Machine-learning estimates (not simulated directly).

| formula | symmetry | functional | magnetic moment per atom [μB/atom] |
|---|---|---|---|
| ZrNiGa2 | Fm-3m, no. 225 | ML-r²SCAN+rVV10 | 0.00 |
| Y3InPo6 | Cmc2_1, no. 36 | ML-r2SCAN | 0.00 |
| Ba2U3Ni3Ge12Au12 | Pm, no. 6 | ML-r2SCAN | 0.00 |
| NiIrSb | Fdd2, no. 43 | ML-r2SCAN | 0.00 |